A fitted model's guesses for real and hypothetical materials:

Calculations on Zr on Zn's site in Zn2TeSe (space group P3m1) with ML-DFT-HSE06 (remark: further charges may be stable) yield an E(0/-) - E_VBM of 1.68 eV.
Calculations on AsCuLaO₅ (space group P1̄, No. 2) with ML-r²SCAN+U yield an estimated band-gap energy of 2.30 eV.
With ML-DFT-r2SCAN, we obtain for Ca₂HfO₁₂Sc₂Y₂Zr (space group Pc, No. 7) a static dielectric constant ε0 of 27.4.
Calculations on Ga₆ScTi₅ (space group Immm, No. 71) with ML-DFT-r2SCAN yield an estimated band-gap energy of 0.00 eV.
With ML-r²SCAN+U, we obtain for Ba₃O₆Rh₂ (space group I4/mmm, No. 139) an estimated band-gap energy of 0.00 eV.
Calculations on Ba₂O₆UZn (space group C2/m, No. 12) with ML-r²SCAN, without spin-orbit coupling, over all directions yield an electron band mass of 26.4 m₀.
With an ML model of the study of adsorption in HSE06 (starting from r²SCAN's structures), we obtain for the (213̄4) face of Ho₃O₆Y (space group R3̄, No. 148) an OH adsorption energy (HSE06) of 0.55 eV.
Calculations on the HfN(100)/GaS monolayer junction with ML-r²SCAN+rVV10 yield an unrelaxed work of separation W_sep of 1.91 J/m².
Calculations on cubic Ar(110) deposited on orthorhombic SrCO₃(101) with ML-r²SCAN+rVV10 with HSE06 band edges yield a valence band step from SrCO₃ to Ar of -4.36 eV.
Calculations on a dilute Mg solute in Ir (space group Fm-3m) with ML-DFT-r2SCAN yield an E_sol relative to the pure solute element of -0.77 eV.
Calculations on amorphous SiO₂–Y₂O₃–Al₂O₃ (52.9 mol% SiO₂, 25 mol% Y₂O₃, 22.1 mol% Al₂O₃) with an ML model of a learned potential yield a mass density of 3.53 g/cc.
Calculations on amorphous Al₂O₃–Sc₂O₃ (57 mol% Al₂O₃, 43 mol% Sc₂O₃) with ML-r²SCAN+rVV10 (remark: a learned potential made the glass) yield a mass density of 3.44 g/cc.
With ML-r²SCAN, quasi-harmonic to first order, we obtain for Ca₂Mg₄NiS₇ (space group R3̄m, No. 166) a mean linear thermal expansion coefficient at room temperature from r2SCAN of 14.4 ×10⁻⁶ K⁻¹.
With ML-r²SCAN+U+rVV10, we obtain for Ga8Se9(SeH)6 (space group C2) a formation energy of -0.51 eV atom⁻¹.
Calculations on the (101) face of HgRb₂S₄Sn (space group I4̄2m, No. 121) with ML-DFT-r2SCAN yield an ionization energy of 4.74 eV.
Calculations on Dy4Mg3 (space group I-43d) with ML-DFT-r2SCAN yield a room-temperature resistivity of 107 μΩ cm.
With ML-DD-RSH-CAM, we obtain for an O-site vacancy in CH₁₀AlFN₂O₆As₂ (space group Cmcm, No. 63) (remark: further charges may be stable) an E(+/0) - E_VBM of 4.15 eV.
With ML-DFT-HSE06, we obtain for Sr2ZnSeO6 (space group R-3) a high-frequency dielectric constant of 3.89.
Calculations on the (100) surface of As2P4O15 (space group I4mm) with ML-DFT-r2SCAN yield a surface energy γ of 0.57 J/m².
With ML-r²SCAN+rVV10, we obtain for amorphous Si51Sr34Na15 oxide (remark: a learned potential made the glass) a ΔE_form of -3.07 eV atom⁻¹.
Calculations on crystalline Nb₃Ti on a-Al₂O₃, with 2 interfacial O atoms per nm² with ML-DFT-r2SCAN (remark: a learned potential made the glass) yield an unrelaxed work of separation of 2.75 J/m².
With ML-DFT-r2SCAN, we obtain for AuPbPr (space group P6₃/mmc, No. 194) a formation energy of -0.73 eV atom⁻¹.
With ML-r²SCAN+rVV10 with HSE06 band edges, we obtain for the TiS₂/ZrSe₂ monolayer junction (remark: this method failed a lab check) an n-SBH of 0.88 eV.
With ML-DFT-HSE06, we obtain for Bi₄Ca₃Ti₂ (space group C2/m, No. 12) an estimated band-gap energy of 0.00 eV.